Machine-learning estimates (not simulated directly).

Crystal; Space group; Theory; abs. cross section per particle volume (small sphere in water, 400–700 nm) [μm²/μm³]
Sc4InMnN (scandium indium manganese nitride); Cmcm; ML-DFT-r2SCAN; 18.2
Ta6NaAl2; P-62m; ML-DFT-r2SCAN; 13.5
CaAu3Si2 (calcium gold silicide); C2/m; ML-DFT-r2SCAN; 20.6
Hf3Cu2Sn; P4/nmm; ML-DFT-r2SCAN; 15.3
Pd6CuS2 (palladium copper sulfide); Fmmm; ML-DFT-r2SCAN; 18.6
SmCrGe (samarium chromium germanide); Pnma; ML-DFT-r2SCAN; 12.6
intermetallic Pa5Ni2Bi; I4/mcm; ML-DFT-r2SCAN; 13.5
Sr3Cu9Si2 (strontium copper silicide); Immm; ML-DFT-r2SCAN; 25.1